All results below come from a machine-learned surrogate that estimates what the named method would give; none is a calculation or measurement. Some random noise has been added.

System: the Zr interstitial bound to the vacancy-dopant cluster Te4V in Ge (Fd-3m) (remark: all defects neutral); functional: estimated HSE06; incremental interstitial binding energy: 1.3 eV.
With exchange and correlation described by estimated HSE06, the neutral-pair binding energy for a single Pd atom replacing Ge directly beside a vacant Si site in SiGe, ordered as zinc blende (the real alloy is random) is 2.0 eV.
This section concerns the first-neighbour pair formed by one Au atom in place of a host Si atom and one Cu atom in place of a host Ge atom in SiGe, ordered as zinc blende (the real alloy is random), whose defect binding energy (pair and separate parts all uncharged, positive means bound) in estimated HSE06 is about 0.8 eV.
The pairing energy (isolated neutral defects minus neutral pair, positive if bound) that estimated HSE06 assigns to a defect pair in SiGe, ordered as zinc blende (the real alloy is random) with Mn at a site normally held by Ge next to Sr occupying one Si site is about 1.9 eV.
As for the Se2Be2V complex in Ge (remark: all defects neutral), the total cluster binding energy with estimated HSE06 comes out at about 6.1 eV.
Based on estimated HSE06, the total binding energy (fully separated minus clustered, neutral charge states throughout) for a complex of one vacancy and two Se and two Te on adjoining lattice sites in germanium is estimated at 9.0 eV.
When the Sb-on-Si substitution and Mn substituting for Si on neighbouring sites in SiGe, ordered as zinc blende (the real alloy is random) is treated with estimated HSE06, the neutral binding energy (referenced to the two isolated neutral defects, positive if pairing is favoured) is 1.83 eV.
For a system consisting of substitutional Pd on the Ge site next to Sn at a site normally held by Si in SiGe, ordered as zinc blende (the real alloy is random), the estimated HSE06 pair binding energy (energy of the isolated neutral defects minus that of the neutral pair) is 0.9 eV.
Note that the estimated HSE06 binding energy for one W atom in place of a host Ge atom immediately neighbouring one Nb atom in place of a host Ge atom in germanium (remark: all defects neutral) is 1.63 eV.
The estimated HSE06 functional places the defect-defect binding energy for germanium containing an extra Hf atom between lattice sites and the Br_Ge substitutional defect as nearest neighbours (remark: all defects neutral) at 2.6 eV.
Method: estimated HSE06; property: total cluster binding energy; structure: the vacancy-centred Zn2Te2V cluster in Ge (remark: all defects neutral); value: 6.9 eV.
